Q: What does ML-r2SCAN+rVV10 give for a dilute Mn solute in Bi (space group R-3m)?
A: The enthalpy of solution from the pure element is 1.04 eV.

Q: What does ML-r2SCAN give for a dilute As solute in Sn (space group I41/amd)?
A: The enthalpy of solution from the pure element is 0.23 eV.